ML-r²SCAN+rVV10 with HSE06 band edges gives an Au(110) contact to HfS₂(0001) (remark: this method failed a lab check) an n-type Schottky barrier height of 0.24 eV.